According to ML-r2SCAN with hybrid band edges, the interface between a-Mg0.6Al0.4O1.2 and Ge (remark: a learned potential made the glass; this method failed a lab check) has an electron barrier of 2.55 eV.